Machine-learning estimates, not calculations

| Formula | Theory | Ideal work of separation [J/m²] |
|---|---|---|
| PtS (112)/hexagonal MoTe2 (0001) interface | estimated r2SCAN+rVV10 | 0.67 |